Crystal; Symmetry; Functional; Result
As3Mn2O6Cl; P2/c; ML-r²SCAN+U+rVV10; average volume per atom 15.5 A^3/atom
SrPdZn2Sn; No. 44; ML-r²SCAN; lowest bare plasma energy over all polarisations 4.50 eV